These calculated values have been blurred a little, so none is exact.

Based on approximate HSE06 with spin–orbit coupling, the conduction band discontinuity ΔE_c (positive if higher in InP) for In0.8125Ga0.1875As0.375P0.625/InP on InP(110) is estimated at 0.03 eV.
In approximate HSE06 hybrid DFT, the transition level (+2/+4) below E_c associated with a complex of a C-for-N substitution and a C-for-N substitution in wurtzite GaN (remark: C_N–C_N(+4) may not be converged; the host may rearrange around C_N–C_N(+4)) is 3.50 eV.
Going by approximate PBE0, the double acceptor level (-2/-1) below E_c for a complex of H in an interstitial position and an O monovacancy in cubic Sc2O3 (Ia-3) (remark: at or just beyond a band edge in HSE06) should be about 0.70 eV.
The approximate r2SCAN meta-GGA ΔE_m ([0 0 1] direction) for diffusion of interstitial As in SiO2 (P3221, α-quartz, q=-1) is 0.44 eV.
Approximate HSE06 hybrid DFT puts the acceptor ionization energy (-1/0) for the Be–vacancy pair in diamond (C) at 2.1 eV.
The energy of segregation from the silicon interior to the interface for Pb replacing Ge or Si at the interface between Ge and the Si(111) substrate (at a coverage of 1.95 × 10¹⁴ atoms cm⁻²), according to approximate r2SCAN meta-GGA, is about -0.1 eV.
